compound, space group, functional, mh [m_0]
LiGaS2, I-42d, ML-r2SCAN+rVV10, 0.93
RbC₄As₅, #15, ML-r2SCAN, 0.76